# Predictions of a model fitted to DFT for real and hypothetical materials

## iron(100)/1L WSSe (Se side down) contact
ML-r2SCAN+rVV10 results
unrelaxed interfacial cleavage energy: 0.92 J/m²

## vanadium diselenide/1L α-In2Se3 (tetrahedral indium down) contact
ML-r2SCAN+rVV10 results
unrelaxed interfacial cleavage energy: 0.24 J/m²

## ruthenium(0001)/1L h-BN contact
ML-r2SCAN+rVV10 results
unrelaxed interfacial cleavage energy: 0.46 J/m²

## monolayer Bi2Te3 on TaN(110)
ML-r2SCAN+rVV10 results
unrelaxed interfacial cleavage energy: 2.73 J/m²

## monolayer MoSSe (Se side down) on MoSi2(110)
ML-r2SCAN+rVV10 results
unrelaxed interfacial cleavage energy: 0.77 J/m²

## monolayer SnSe2 on Td-WTe2
ML-r2SCAN+rVV10 results
unrelaxed interfacial cleavage energy: 0.25 J/m²

## magnesium(0001)/1L tin diselenide contact
ML-r2SCAN+rVV10 results
unrelaxed interfacial cleavage energy: 6.53 J/m²

## monolayer SnSe on 1T-TaSe2
ML-r2SCAN+rVV10 results
unrelaxed interfacial cleavage energy: 0.39 J/m²

## monolayer Sb2Te3 on Ru(0001)
ML-r2SCAN+rVV10 results
unrelaxed interfacial cleavage energy: 1.99 J/m²

## silver(110)/1L h-BN contact
ML-r2SCAN+rVV10 results
unrelaxed interfacial cleavage energy: 0.39 J/m²

## zirconium ditelluride/1L tungsten disulfide contact
ML-r2SCAN+rVV10 results
unrelaxed interfacial cleavage energy: 0.27 J/m²

## zinc(0001)/1L WSSe (S side down) contact
ML-r2SCAN+rVV10 results
unrelaxed interfacial cleavage energy: 0.45 J/m²

## titanium disulfide/1L MoSSe (S side down) contact
ML-r2SCAN+rVV10 results
unrelaxed interfacial cleavage energy: 0.29 J/m²

## rhenium(10-10)/1L tungsten diselenide contact
ML-r2SCAN+rVV10 results
unrelaxed interfacial cleavage energy: 1.28 J/m²

## molybdenum(110)/1L tin selenide contact
ML-r2SCAN+rVV10 results
unrelaxed interfacial cleavage energy: 3.83 J/m²

## titanium ditelluride/1L WSi2N4 contact
ML-r2SCAN+rVV10 results
unrelaxed interfacial cleavage energy: 0.28 J/m²